Estimated by a model fitted to DFT

estimated r2SCAN+rVV10 gives I4/mcm Mo₂B(001) with a Fm3̄m PaN(100) overlayer a work of separation W_sep of 3.51 J m⁻².
estimated r2SCAN+rVV10 predicts that P6̄2m TaN(101̄1) with a Fd3̄m YNi₂(110) overlayer has a work of separation W_sep of 3.67 J m⁻².
estimated r2SCAN+rVV10 gives Pnma IrSi(011) with an I4/m Ti₅Te₄(110) overlayer a work of separation W_sep of 1.47 J m⁻².
estimated r2SCAN+rVV10 predicts that Pm3̄m YZn(100) with a Pm3̄n W(111) overlayer has a work of separation W_sep of 4.14 J m⁻².
estimated r2SCAN+rVV10 predicts that Cmcm HfTe₅(010) with a P6̄m2 MoP(101̄1) overlayer has a work of separation W_sep of 0.97 J m⁻².
estimated r2SCAN+rVV10 gives Pm-3n V3Sn(110) on I-42m NiSi3P4(102) (remark: this method failed a lab check: work of separation) a work of separation W_sep of 4.66 J m⁻².
estimated r2SCAN+rVV10 predicts that Fd-3m LaRh2(110) on Fm-3m Rh(111) has a work of separation W_sep of 3.83 J m⁻².
estimated r2SCAN+rVV10 gives P4/mbm YB4(001) on I4/mmm Ba2ZrS4(001) (remark: this method failed a lab check: work of separation) a work of separation W_sep of 2.11 J m⁻².
estimated r2SCAN+rVV10 gives Pnma IrGe(011) on Im-3m W(110) a work of separation W_sep of 4.16 J m⁻².
estimated r2SCAN+rVV10 gives P-6m2 WC(11-20) on P63/mmc Ho(0001) a work of separation W_sep of 3.88 J m⁻².
estimated r2SCAN+rVV10 predicts that P3̄1m BaSb₂O₆(112̄0) with a Pm3̄m CsPbBr₃(100) overlayer has a work of separation W_sep of 0.62 J m⁻².
estimated r2SCAN+rVV10 predicts that R32 Ni₃Se₂(101̄1) with a P6₃/mmc Co(101̄0) overlayer has a work of separation W_sep of 2.32 J m⁻².